At the ML-r²SCAN level, monoclinic Hf3SnO8 (P2/c, No. 13) shows a m*_pol (electron) of 1.0 m_0.
At the ML-r²SCAN level, orthorhombic AgPdGaO4 (Imma, No. 74) shows a m*_pol (electron) of 0.5 m_0.